hexagonal Gd-Cu-Cd compound Gd2Cu2Cd (P-6m2) by ML-r2SCAN meta-GGA → plasma frequency 3.68 eV
tetragonal Ca-Ga-In compound CaGa2In2 (I4/mmm) by ML-r2SCAN meta-GGA → plasma energy in r2SCAN 5.00 eV
orthorhombic Hf-Al-Ta compound Hf3AlTa4 (Pmmm) by ML-r2SCAN meta-GGA → plasma frequency 4.09 eV
La3RhIrPtSb3 (P-6) by ML-r2SCAN meta-GGA → plasma frequency 2.45 eV